1. Pna21 BiInO3 (010)/Pmn21 Ag3PS4 (100) interface, coincidence cell 3: ML-r2SCAN+rVV10 with HSE06 band edges band offset VBM(BiInO3) − VBM(Ag3PS4) -0.92 eV
2. Cmcm NaAlF4 (010)/Cm AlGa3N4 (010) [wurtzite (11-20)] interface: ML-r2SCAN+rVV10 with HSE06 band edges band offset VBM(NaAlF4) − VBM(AlGa3N4) -4.36 eV
3. Fm-3m NaCl (100)/F-43m BeSe (110) interface, coincidence cell 2: ML-r2SCAN+rVV10 with HSE06 band edges band offset VBM(NaCl) − VBM(BeSe) -2.41 eV
4. Fd-3m ZnGa2O4 (100)/I-42d CuGaS2 (103) interface: ML-r2SCAN+rVV10 with HSE06 band edges band offset VBM(ZnGa2O4) − VBM(CuGaS2) -2.89 eV
5. I-42m Cu2HgSiTe4 (110)/I41/amd HfSiO4 (101) interface: ML-r2SCAN+rVV10 with HSE06 band edges band offset VBM(Cu2HgSiTe4) − VBM(HfSiO4) 2.96 eV
6. Pnma MoO3 (100)/R-3m KErTe2 (10-14) interface: ML-r2SCAN+rVV10 with HSE06 band edges (remark: 4f levels left out) band offset VBM(MoO3) − VBM(KErTe2) -3.14 eV
7. Pnnm FeP2 (010)/Fm-3m PbSe (111) interface: ML-r2SCAN+rVV10 with HSE06 band edges band offset VBM(FeP2) − VBM(PbSe) -1.21 eV
8. Pn-3m Ag2O (110)/P2/c GdTaO4 (010) interface, coincidence cell 2: ML-r2SCAN+rVV10 with HSE06 band edges (remark: 4f levels left out) band offset VBM(Ag2O) − VBM(GdTaO4) 2.51 eV
9. I4/m CsAgO(110) on P42/mnm GeO2(100): ML-r2SCAN+rVV10 with HSE06 band edges band offset VBM(CsAgO) − VBM(GeO2) 3.28 eV
10. P3121 Se(10-10) on R-3m RbTmO2(0001): ML-r2SCAN+rVV10 with HSE06 band edges (remark: 4f levels left out) band offset VBM(Se) − VBM(RbTmO2) -0.32 eV
11. R-3c AlF3 (10-14)/R-3m Bi2Se3 (0001) interface: ML-r2SCAN+rVV10 with HSE06 band edges band offset VBM(AlF3) − VBM(Bi2Se3) -6.95 eV
12. F-43m BeTe (100)/C2/m MgV2O6 (001) interface: ML-r2SCAN+rVV10 with HSE06 band edges band offset VBM(BeTe) − VBM(MgV2O6) 3.44 eV
13. Pm-3m BaSnO3 (100)/F-43m ZnTe (110) interface, coincidence cell 2: ML-r2SCAN+rVV10 with HSE06 band edges band offset VBM(BaSnO3) − VBM(ZnTe) -2.32 eV
14. I-42d AgGaTe2 (101)/I-42d CuGaSe2 (110) interface: ML-r2SCAN+rVV10 with HSE06 band edges band offset VBM(AgGaTe2) − VBM(CuGaSe2) 0.18 eV
15. Fm-3m AgCl (110)/R-3m KSmS2 (10-14) interface: ML-r2SCAN+rVV10 with HSE06 band edges (remark: 4f levels left out) band offset VBM(AgCl) − VBM(KSmS2) -0.11 eV
16. I4/mmm Sr3Ti2O7 (001)/I-4 ZnIn2Te4 (100) interface: ML-r2SCAN+rVV10 with HSE06 band edges band offset VBM(Sr3Ti2O7) − VBM(ZnIn2Te4) 0.39 eV
17. P21/m HfS3(001) on Fm-3m BaTe(100): ML-r2SCAN+rVV10 with HSE06 band edges band offset VBM(HfS3) − VBM(BaTe) -1.64 eV
18. Pnma Sr2Si(001) on F-43m GaAs(100): ML-r2SCAN+rVV10 with HSE06 band edges band offset VBM(Sr2Si) − VBM(GaAs) 0.17 eV
19. P-43m Cu3TaS4(110) on Pna21 MgGeN2(100): ML-r2SCAN+rVV10 with HSE06 band edges band offset VBM(Cu3TaS4) − VBM(MgGeN2) 0.71 eV
20. Fm-3m CsF (100)/Fm-3m ZrF3 (100) interface: ML-r2SCAN+rVV10 with HSE06 band edges band offset VBM(CsF) − VBM(ZrF3) -4.17 eV
21. Fd-3m Mg2GeO4(111) on Fddd RuGa2(001): ML-r2SCAN+rVV10 with HSE06 band edges band offset VBM(Mg2GeO4) − VBM(RuGa2) -4.03 eV
22. I-42d CuAlSe2 (101)/Ima2 Ba2In2O5 (100) interface: ML-r2SCAN+rVV10 with HSE06 band edges band offset VBM(CuAlSe2) − VBM(Ba2In2O5) 0.47 eV
23. Cmc21 Rb2S3 (010)/Fd-3m ZnCr2O4 (100) interface: ML-r2SCAN+rVV10 with HSE06 band edges band offset VBM(Rb2S3) − VBM(ZnCr2O4) 1.02 eV
24. P4/nmm SrTiN2(001) on Fm-3m HgS(111): ML-r2SCAN+rVV10 with HSE06 band edges band offset VBM(SrTiN2) − VBM(HgS) 0.23 eV
25. P63/mmc Li3P (0001)/Cmc21 Zn2PN3 (100) interface: ML-r2SCAN+rVV10 with HSE06 band edges band offset VBM(Li3P) − VBM(Zn2PN3) 1.23 eV
26. Fm-3m Cs2SnCl6 (110)/Pnma PbCl2 (100) interface: ML-r2SCAN+rVV10 with HSE06 band edges band offset VBM(Cs2SnCl6) − VBM(PbCl2) -0.46 eV
27. Pbam Ca2SnO4 (111)/Cmc21 Al4CO4 (110) interface: ML-r2SCAN+rVV10 with HSE06 band edges band offset VBM(Ca2SnO4) − VBM(Al4CO4) -0.70 eV
28. F-43m NdPdBi (100)/Fd-3m Ca2Ta2O7 (100) interface: ML-r2SCAN+rVV10 with HSE06 band edges (remark: 4f levels left out) band offset VBM(NdPdBi) − VBM(Ca2Ta2O7) 2.91 eV
29. I41/amd HfSiO4 (101)/Pm-3m LiAu (110) interface: ML-r2SCAN+rVV10 with HSE06 band edges band offset VBM(HfSiO4) − VBM(LiAu) -3.75 eV
30. I4/mcm KN3 (001)/Cmce Bi2TeO6 (010) interface: ML-r2SCAN+rVV10 with HSE06 band edges band offset VBM(KN3) − VBM(Bi2TeO6) 0.78 eV
31. P63/mmc MoS2 (0001)/Fd-3m C (110) interface: ML-r2SCAN+rVV10 with HSE06 band edges band offset VBM(MoS2) − VBM(C) 1.16 eV
32. 4H SiC (10-10)/Pn-3m SiC2N4 (111) interface, coincidence cell 2: ML-r2SCAN+rVV10 with HSE06 band edges band offset VBM(SiC) − VBM(SiC2N4) 1.19 eV